Machine-learning estimates, not calculations

We ran ML-r2SCAN+rVV10 on Cs2Se3(010) on Ge(100) and found that its ideal work of separation is 0.71 J/m2. When CdGeAs2(101) on monoclinic Ga2O3(100) is calculated with ML-r2SCAN+rVV10, the ideal work of separation is 0.35 J/m2. We ran ML-r2SCAN+rVV10 on P63/mmc Nb2AlC(10-10) on Pm-3m MgPd(110) and found that its ideal work of separation is 1.97 J/m2. We ran ML-r2SCAN+rVV10 on Ibam Ba2ZnAs2(110) on Fm-3m Na2O(111) and found that its ideal work of separation is 0.48 J/m2. When TaSe3(001) on Ac(111) is calculated with ML-r2SCAN+rVV10, the ideal work of separation is 2.04 J/m2. When CoSi(100) on HfIr3(110) is calculated with ML-r2SCAN+rVV10, the ideal work of separation is 4.5 J/m2. When YP(100) on LaRu2(111) is calculated with ML-r2SCAN+rVV10, the ideal work of separation is 1.6 J/m2. When Ni3Si(100) on NbO(100) is calculated with ML-r2SCAN+rVV10, the ideal work of separation is 4.34 J/m2.